# Properties predicted by machine learning for possibly hypothetical materials

ML-r2SCAN + spin-orbit coupling run on BaCa(OH)2Br2 (space group P3m1) finished: SOC-induced valence-band spin splitting = 0.22 meV
ML-r2SCAN + spin-orbit coupling run on Tl3AgGeTe7 (space group No. 173) finished: SOC-induced valence-band spin splitting = 37.15 meV
ML-r2SCAN + spin-orbit coupling run on InS (space group No. 194) finished: SOC-induced valence-band spin splitting = 0.00 meV
ML-r2SCAN + spin-orbit coupling run on Ba9Mn3V3N14 (space group Cmce) finished: SOC-induced valence-band spin splitting = 0.00 meV